Machine-learning estimates, not calculations

crystal & functional & work of interfacial separation [J/m^2] \\
\hline
V (100)/CoSn (10-10) stack & ML-r2SCAN+rVV10 & 3.8 \\